Rough figures, taken from calculations and perturbed at random.

This section concerns the Si0.5Ge0.5/Ge(001) interface (remark: the alloy is an ordered stand-in), whose electron barrier from Ge into Si0.5Ge0.5 in approximate HSE06 is -0.28 eV.
We consider F (interstitial) at the boundary between the Si0.75Ge0.25 layer and the underlying Si(110) (0.6×10¹⁴ cm⁻²) (remark: the alloy is an ordered stand-in), for which the approximate r²SCAN dopant energy at the interface relative to that in bulk Si0.75Ge0.25 is about 0.1 eV.
For the N–vacancy pair moving on the O sublattice in HfO2 (P21/c, no. 14, monoclinic, q=-1), we find the approximate HSE06 migration barrier along [0 1 0] to be 4.0 eV.
As for MgAl2O4(100) on top of NdS2(100) (remark: 4f levels left out), the electron barrier from the substrate into the film with approximate r2SCAN+rVV10 with HSE06 band edges comes out at 3.7 eV.
The predicted grain boundary segregation free energy for Ti in Al at 600 K, using approximate r²SCAN, is -0.22 eV.
For Mg on Si's site next to Mg on Si's site in 4H-SiC (P63mc) (remark: Mg_Si–Mg_Si can rearrange into a lower defect), the E_bind (positive if bound) for Mg_Si′ + Mg_Si′ -> (Mg_Si-Mg_Si)′′ expected from approximate HSE06 is about -0.3 eV.
Checked the approximate LDA (VASP, on a learned potential's structure, mesh ang: 32) segregation energy per defect for a (10-12) grain boundary in Ru with S in hole 2 and got -1.30 eV.
Applied to the Ag–vacancy pair moving on the Cu sublattice in Cu, approximate r²SCAN gives the vacancy–solute binding energy (positive values indicate attraction) as about 0.1 eV.
Property: migration energy (E_m) for three-dimensional transport; system: N_i diffusion in GaAs (q=-1); approximate r²SCAN value: about 2.02 eV.
This section concerns In for Si in plane 3 (site 2, with 4 Si as neighbours) at a contact of amorphous Ti0.33Si0.67 on Si, sample 4, whose energy of segregation from the bulk in approximate HSE06 + SOC is -0.4 eV.
The table lists the approximate r2SCAN+rVV10 with HSE06 band edges hole barrier from the film into the substrate for P63mc CdS(11-20) on Pnma P2O5(100) as 4.3 eV.
Modelling C replacing Ge or Si at the interface between Si0.75Ge0.25 and the Si(001) substrate (1.69×10¹⁴ cm⁻²) (remark: the alloy is an ordered stand-in) with approximate r²SCAN, one finds that the change in the band offsets of Si0.75Ge0.25 relative to Si is about 0.01 eV.
Entry for Mn in place of Al or Ga at the interface of Al0.25Ga0.75As on GaAs(001) (1.56×10¹⁴ per cm²): approximate HSE06 impurity transfer energy from bulk GaAs to bulk Al0.25Ga0.75As = 0.0 eV.
For the migration energy (E_m) for three-dimensional transport for the B–vacancy pair moving on the C sublattice in C (Fd-3m, no. 227, diamond-cubic, q=-2, unpaired electrons: 1), the approximate r²SCAN value is 4.05 eV.
With exchange and correlation described by approximate r²SCAN, the acceptor level (-1/0) above E_v for the complex formed by C on the N site and O in an interstitial position in beta-Si3N4 is 1.06 eV.
Approximate HSE06 E_bind (positive if bound) for neutral pair from neutral constituents for the complex formed by O in an interstitial position and O in an interstitial position in Si: about 0.6 eV.
When LaOI on YOI is treated with approximate r2SCAN+rVV10 with HSE06 band edges, the electron barrier from the bottom layer into the top layer is -0.09 eV.
Here the migration energy (E_m) for three-dimensional transport for Zr_i diffusion in CaF2 (Fm-3m, no. 225, fluorite-type, q=+2, unpaired electrons: 2) (remark: r2SCAN's barrier changed by -0.58 eV from the smaller supercell to the larger, so it may not be converged in the cell's size; The lowest form's or the saddle's largest moves, in the smaller cell and then in HSE06, add up to over 0.8 Å, so HSE06's value is less sure) is given by approximate HSE06 as about 3.57 eV.
